Machine-learning estimates, not calculations

crystal & theory & interfacial work of separation [J m-2] \\
\hline
cubic SrS (100)/half-Heusler NbFeSb (110) & ML-predicted r2SCAN+rVV10 & 0.83 \\